Estimates, from a fitted model

For each compound: ML-estimated room-temperature thermal conductivity [W/(m K)]; ML-estimated shear modulus [GPa]; ML-estimated modulus of elasticity [GPa]; ML-estimated enthalpy of formation [eV/atom]; ML-estimated indentation hardness [HV]
GePS₃ 2.84 12 30 -0.34 141
Ag₄RbSe₃ 0.298 12 31 -0.41 54
KCu3Se2 0.76 16 41 -0.54 96
AlIrOSb (space group P4/nmm, #129) 16.1 52 130 -1.29 752
Cl₁₅Cs₃MoSe₂ 0.58 5.5 14 -1.14 76
CaFPbSbSe₃ 0.66 20 50 -1.34 117
NbCu3Se0.54S3.46 (space group P-43m) 2.93 27 66 -0.70 361
Sr4GdB3O10 1.53 40 100 -3.25 592
Na₂S₃Y (space group C2/m, #12) 2.75 25 63 -1.85 170
EuI₃ 0.95 8 22 -1.50 79
B₄In₂S₁₂Sr₃ 1.35 20 51 -1.14 301
C₃Cl₉Tl 0.95 4.6 12 -0.39 70
AgAlOS 1.24 27 73 -1.55 316
Ca₀.₅₅₈Sr₀.₄₅Mg₀.₉₈₄Fe₀.₀₀₅Mn₀.₀₀₃C₂O₆ 3.42 44 110 -2.40 433
GeMgP₂ 21.5 33 90 -0.41 817
Ag₂S₆TeTi 0.61 15 40 -0.50 180